A fitted model's guesses for possibly hypothetical materials (not calculations).

ML-HSE06 with spin–orbit coupling run on Cd₀.₈₁₂₅Zn₀.₁₈₇₅Se/Al₀.₅Ga₀.₅As₀.₃₇₅Sb₀.₆₂₅ heterojunction, strained to InP (001) (remark: this method failed a lab check) finished: valence band offset ΔE_v (positive if lower in Al₀.₅Ga₀.₅As₀.₃₇₅Sb₀.₆₂₅) = -1.16 eV
ML-HSE06 with spin–orbit coupling run on Zn0.4375Cd0.5625Se/Al0.0625Ga0.9375Sb on InP(001) (remark: this method failed a lab check) finished: valence band offset ΔE_v (positive if lower in Al₀.₀₆₂₅Ga₀.₉₃₇₅Sb) = -1.67 eV
ML-HSE06 with spin–orbit coupling run on InP/Al₀.₇₅Ga₀.₂₅As₀.₅₆₂₅Sb₀.₄₃₇₅ heterojunction, strained to AlP₀.₄₃₇₅Sb₀.₅₆₂₅ (001) (remark: this method failed a lab check) finished: valence band offset ΔE_v (positive if lower in Al₀.₇₅Ga₀.₂₅As₀.₅₆₂₅Sb₀.₄₃₇₅) = -0.48 eV
ML-HSE06 with spin–orbit coupling run on GaSb₀.₆₂₅As₀.₃₇₅/Cd₀.₈₁₂₅Zn₀.₁₈₇₅Se heterojunction, strained to GaAs (001) (remark: this method failed a lab check) finished: valence band offset ΔE_v (positive if lower in Zn₀.₁₈₇₅Cd₀.₈₁₂₅Se) = 1.40 eV